Machine-learning estimates, not calculations

ML-estimated r2SCAN+rVV10 run on WN (10-12) deposited on AlAs (100) (remark: this method failed a lab check: work of separation) finished: work of separation = 3.2 J m⁻²
ML-estimated r2SCAN+rVV10 run on PdSi (101) deposited on Co2MnAl (111) finished: work of separation = 3.8 J m⁻²
ML-estimated r2SCAN+rVV10 run on MgCl2 (0001) deposited on Hf2N2S (0001) finished: work of separation = 0.3 J m⁻²
ML-estimated r2SCAN+rVV10 run on CrB4 (100) deposited on CoPt (100) finished: work of separation = 4.8 J m⁻²
ML-estimated r2SCAN+rVV10 run on TiS2 (0001) deposited on CdF2 (111) finished: work of separation = 0.3 J m⁻²
ML-estimated r2SCAN+rVV10 run on HfGe2 (001) deposited on HgPo (110) finished: work of separation = 1.3 J m⁻²
ML-estimated r2SCAN+rVV10 run on Pm-3m BaZrO3(110) on Fd-3m Gd2Sn2O7(110) finished: work of separation = 1.4 J m⁻²
ML-estimated r2SCAN+rVV10 run on Pm-3m ScPd3(111) on P6222 TaGe2(0001) finished: work of separation = 3.5 J m⁻²
ML-estimated r2SCAN+rVV10 run on FeCo (110) deposited on ScRh3 (100) finished: work of separation = 4.4 J m⁻²
ML-estimated r2SCAN+rVV10 run on α-W (111) deposited on TiSi2 (111) [Fddd] finished: work of separation = 4.6 J m⁻²
ML-estimated r2SCAN+rVV10 run on AgGaSe2 (101) deposited on Th2N2Te (103) finished: work of separation = 0.7 J m⁻²
ML-estimated r2SCAN+rVV10 run on SiTe2 (01-11) deposited on CaBr2 (100) (remark: this method failed a lab check: work of separation) finished: work of separation = 0.2 J m⁻²
ML-estimated r2SCAN+rVV10 run on Ce(001) on PtCoO2(01−12) (delafossite structure) (remark: this method has passed no lab check, and failed one on pairs that react) finished: work of separation = 3.9 J m⁻²
ML-estimated r2SCAN+rVV10 run on In (001) deposited on SrF2 (110) (remark: this method failed a lab check: work of separation) finished: work of separation = 0.3 J m⁻²
ML-estimated r2SCAN+rVV10 run on Tl(0001) on TiO2(110) (brookite structure) (remark: this method failed a lab check: a work of adhesion's change between two substrates) finished: work of separation = 0.6 J m⁻²
ML-estimated r2SCAN+rVV10 run on NaMgAs (101) deposited on PdP2O6 (010) finished: work of separation = 1.1 J m⁻²